Calculated results with some random noise added

Crystal  Symmetry  System  Method  Remark  Result
cubic scandium oxide  -  F(O)-N(O)  approximate HSE06  -  (+1/0) donor level above the valence band 1.89 eV
alpha-quartz SiO2  P3221  S on O's site next to Zr on Si's site  approximate HSE06  -  pairing energy ((S(O)–Zr(Si))[+1] from S(O)[+1] + Zr(Si)[0], isolated defects minus complex) 0.73 eV
monoclinic hafnium oxide  P21/c  Nb(Hf)-Si(Hf)  approximate HSE06  -  pairing energy ((Nb(Hf)–Si(Hf))[-2] from Nb(Hf)[-1] + Si(Hf)[-1], isolated defects minus complex) -0.06 eV
ordered Hf0.5Zr0.5O2  Pc  Mg(Hf)-Ta(Hf), alloy in an ordered configuration  approximate HSE06  some electrons of Mg_Hf–Ta_Hf(-5) may be the host's own; Mg_Hf–Ta_Hf(-5) may not be converged  (-2/-5) transition level above the valence band 5.76 eV
wurtzite gallium nitride  P63mc  Fe(Ga)-S(N)  approximate HSE06  -  (+1/0) donor level above the valence band 2.11 eV
4H-silicon carbide  -  F(C)-Sc(Si)  approximate HSE06  -  pairing energy ((F(C)–Sc(Si))[+2] from F(C)[+3] + Sc(Si)[-1], isolated defects minus complex) 2.33 eV
rhombohedral perovskite lanthanum aluminate  -  N(O)-N(O)  approximate HSE06  -  pairing energy (E_F at the CBM, isolated defects minus complex) -0.34 eV
m-zirconia  -  N(O)-N(O)  approximate HSE06  -  pairing energy ((N(O)–N(O))[+4] from N(O)[+2] + N(O)[+2], isolated defects minus complex) 3.67 eV
alpha-alumina  R-3c  Ga(Al)-V(O)  approximate HSE06  -  (-1/-2) double acceptor level above the valence band 6.85 eV
B4 zinc oxide  -  Li(Zn)-N(O)  approximate HSE06  a level of Li_Zn(0) may be missing; Li_Zn probably holds its hole too weakly here  pairing energy (neutral pair from neutral constituents, isolated defects minus complex) 1.52 eV